These calculated values have been blurred a little, so none is exact

{"compound": "polar orthorhombic HfO2", "system": "N replacing an O atom beside substitutional C on the O sublattice", "method": "approximate HSE06", "complex binding energy, C_O(-2) + N_O(-1) → C_O–N_O(-3) [eV]": -0.26}